# Neural-network predictions for real and hypothetical materials

According to ML-r²SCANh, of the electrons alone, at long wavelengths, Sr3Mo2O9 (C2/c) has a birefringence of 0.101. According to ML-r²SCAN+U, ZnHgMn2O6 (C2/m, monoclinic) has a predicted least direct gap of 1.91 eV. According to ML-r²SCAN shifted to the HSE06 gap, Si3Ag3RhSe6O22 (Cm, monoclinic) has an efficiency of an ideal solar cell 0.5 μm thick by direct absorption of 1.0 %. At the ML-r2SCAN meta-GGA level, Sc3Y4Zn2Ga2 (P-3m1, trigonal) shows a permittivity at 633 nm (ε1) of 0.5. According to ML-r²SCAN+U, HfWO5 (P4/n) has a net moment of 0.000 μB/atom. According to ML-r2SCAN meta-GGA, SrAg2SiTe2S2 (100) (C2, monoclinic) has a tensile surface stress averaged over directions of 0.85 N/m. According to ML-r²SCAN+SOC, KRb2LaAl2S6 (P-1, triclinic) has a conduction spin splitting coefficient α of 0.0000 eV Å. According to ML-r2SCAN meta-GGA, Sc4AsPTe2 (P2/m, monoclinic) has a transverse sound speed of 3.26 km/s. According to ML-r²SCAN+U, Cr2GeSeO8 (Cmmm, orthorhombic) has a log moment slope with log volume of 0.23. At the ML-r2SCAN meta-GGA level, ScNiAu6 (C2/m, monoclinic) shows an interband ε2 (5 eV) of 6.43. At the ML-r²SCAN+rVV10 level, a film of trigonal ZrTe2(0001) on trigonal SiO2(10-10) shows an interface dipole of -1.22 eV. According to ML-r2SCAN meta-GGA, La8NbAu2 (C2/m, monoclinic) has a unscreened plasma energy of free electrons of 2.33 eV. At the ML-r2SCAN meta-GGA level, PtSnTe (Pca21) shows a states at Fermi level with spin-orbit coupling of 0.0357 per eV per atom. According to ML-r2SCAN meta-GGA, Sc2Al2In3 (Cmcm) has a unscreened plasma energy of free electrons of 3.42 eV. According to ML-r2SCAN meta-GGA, Ba2Au4Si3Bi (P-4m2, tetragonal) has a wavelength (dip in reflectance) of 588 nm. According to ML-r2SCAN meta-GGA, Co2PIr3 (P-3, trigonal) has a lead of parallel spins over the best other order of 3 meV per magnetic atom.